A Pb interstitial (Pb_i) in PbF2 (P-62m) was studied in ML-HSE (remark: further charges may be stable), where its transition level above valence band (0/-1) equals 4.40 eV.

Within ML-HSE, Sb on O's site in Ga3AlO6 (R-3) (remark: further charges may be stable) is found to have a transition level above valence band (0/-1) of 3.96 eV.

Within ML-r2SCAN with HSE06 band edges, O vacancy in C11H11N3O7 (P-1) (remark: further charges may be stable) is found to have a transition level above valence band (0/-1) of 2.98 eV.

Within ML-r2SCAN with HSE06 band edges, a substitutional N impurity at the O site (N_O) in Ag2O3 (Fdd2) (remark: further charges may be stable) is found to have a transition level above valence band (0/-1) of 1.78 eV.